Machine-learning estimates, not calculations

estimated r²SCAN+rVV10 gives P63/mcm Ti5Si3(0001) on Imm2 Cu2GeTe3(101) a work of separation of 3.16 J/m².
estimated r²SCAN+rVV10 predicts that I4/mcm Ta2B(101) on Pnnm Bi2O2S(021) (remark: this method failed a lab check: work of separation) has a work of separation of 3.03 J/m².
estimated r²SCAN+rVV10 gives Co(0001) deposited on B-terminated aluminium diboride-type AlB₂(0001) (remark: this method has passed no lab check, and failed one on pairs that react) a work of separation of 4.15 J/m².
estimated r²SCAN+rVV10 predicts that I4/mmm Ba2SnO4(001) on R-3m GaGeTe(0001) has a work of separation of 0.31 J/m².
estimated r²SCAN+rVV10 gives face-centered cubic Au(111) on top of β-TeO₃(101̄1) (remark: this method failed a lab check: work of separation) a work of separation of 1.4 J/m².
estimated r²SCAN+rVV10 predicts that F-43m InP(100) on Amm2 BaTiO3(100) has a work of separation of 1.23 J/m².
estimated r²SCAN+rVV10 gives B1 KF(100) on top of cubic Si(110) a work of separation of 0.48 J/m².
estimated r²SCAN+rVV10 predicts that MgCu2-type YPt₂(110) on top of cubic LaZn(100) has a work of separation of 3.31 J/m².
estimated r²SCAN+rVV10 gives Ti(0001) on NbSi2(11−21) (C40 structure) (remark: this method has passed no lab check, and failed one on pairs that react) a work of separation of 4.37 J/m².
estimated r²SCAN+rVV10 predicts that I4/mmm Mn3Ga(001) on F-43m AlSb(110) (remark: this method failed a lab check: work of separation) has a work of separation of 1.95 J/m².
estimated r²SCAN+rVV10 gives I-4 ZnGa2Te4(100) on P4/nmm LaOBr(001) a work of separation of 0.18 J/m².
estimated r²SCAN+rVV10 predicts that Ca(001) deposited on calcium hexaboride-type YB₆(111) (remark: this method has passed no lab check, and failed one on pairs that react) has a work of separation of 1.48 J/m².